However they are worded, all statements below give machine-learned estimates of the named method's results, not calculations or measurements. Some random noise has been added.

Checked the ML-hybrid DFT (HSE06) complex binding energy (energy cost of separating the pair) for neutral defects for vanadium on Si's site next to interstitial Ag in zinc-blende SiGe (F-43m, an ordered alloy) and got 2.39 eV.
The table lists the ML-DFT (r2SCAN) segregation energy (best interface site versus semiconductor bulk, negative values favour pile-up) for the Ge_Si substitutional defect at the interface of titanium monoboride on silicon (110) (remark: an idealized interface) as 0.3 eV.
Going by ML-r2SCAN+rVV10, the interfacial work of separation for the molybdenum (110)/SrO-ended strontium titanate (001) interface with 4.9e14 atoms/cm² of B (remark: this method failed a lab check: a work of adhesion's change between two substrates) should be 1.9 J/m2.
For the Pt_i defect in the interfacial region of erbium monosilicide/germanium (110) (remark: an idealized interface), the interface segregation energy (referenced to the dopant inside the semiconductor, negative if the best interface site attracts it) at the ML-DFT (r2SCAN) level of theory is -2.53 eV.
Next is the copper (001)/VSi-ended trivanadium silicide (001) stack with Al impurities at 1.4e15 cm⁻² between the layers (remark: not checked against measurements), where ML-DFT (r2SCAN) puts the impurity-modified work of separation at 2.48 J/m2.
Evaluating the interfacial segregation energy (energy at the preferred interface site, taking the semiconductor interior as zero) for the Cr_i defect at an interface site in the niobium carbide/silicon (001) stack (remark: an idealized interface) with ML-DFT (r2SCAN) gives about -2.37 eV.
